Machine-learning estimates, not calculations

Crystal  Theory  Remark  W_sep [J/m²]
Sc(0001) on YAlO3(001) (orthorhombic perovskite structure)  estimated r2SCAN+rVV10  this method failed a lab check: a work of adhesion's change between two substrates  2.52
I4/mmm Y2BiO2(103) on P-4m2 AlGaAs2(100) [zincblende (110)]  estimated r2SCAN+rVV10  this method failed a lab check: work of separation  0.94
K2SO4(100)/LuPO4(110) junction  estimated r2SCAN+rVV10  -  0.62
Al(100)/Au(111) junction  estimated r2SCAN+rVV10  -  2.72
ScNi2(100)/Cu15Si4(100) junction  estimated r2SCAN+rVV10  -  3.87
Ta2Se(001)/HfGeO4(001) junction  estimated r2SCAN+rVV10  this method failed a lab check: work of separation  0.54
Rh2P(110)/TaAs(103) junction  estimated r2SCAN+rVV10  -  2.29
AgScSe2(10-10)/TiS3(001) junction  estimated r2SCAN+rVV10  -  0.26
TaP(101)/LaSF(001) junction  estimated r2SCAN+rVV10  this method failed a lab check: work of separation  1.02
LiPd(0001)/TaS2(0001) junction  estimated r2SCAN+rVV10  -  2.82
Pm-3m Fe4N(100) on P63mc MgTe(10-10)  estimated r2SCAN+rVV10  this method failed a lab check: work of separation  1.28
BaMgF4(010)/Ge(100) junction  estimated r2SCAN+rVV10  -  0.35
HgPo(110)/Zn2V2O7(110) junction  estimated r2SCAN+rVV10  this method failed a lab check: work of separation  0.39
VH2(111)/AlN(0001)B junction  estimated r2SCAN+rVV10  this method failed a lab check: work of separation  3.13
Fm-3m Pd(100) on P6/mmm HfB2(0001)  estimated r2SCAN+rVV10  -  6.15
Ibam SiS2(010) on Fd-3m Si(100)  estimated r2SCAN+rVV10  -  0.27
Pt3Ge2(001)/FeSi2(110) junction  estimated r2SCAN+rVV10  this method failed a lab check: work of separation  2.24
In(001)/BaI2(100) junction  estimated r2SCAN+rVV10  this method failed a lab check: work of separation  0.23
Pnma BaCO3(001) on P-62m SrAs(10-10)  estimated r2SCAN+rVV10  -  0.79
ThGe(100)/AcOBr(001) junction  estimated r2SCAN+rVV10  this method failed a lab check: work of separation  0.6
SrVO3(110) covered by Nb(110)  estimated r2SCAN+rVV10  this method has passed no lab check, and failed one on pairs that react  2.57
NbIr(101)/V3Sb(110) junction  estimated r2SCAN+rVV10  -  4.99
TiN(100)/AuI(001) junction  estimated r2SCAN+rVV10  this method failed a lab check: work of separation  0.5
I4/mcm Zr2Ni(110) on Fm-3m Ag(111)  estimated r2SCAN+rVV10  -  2.71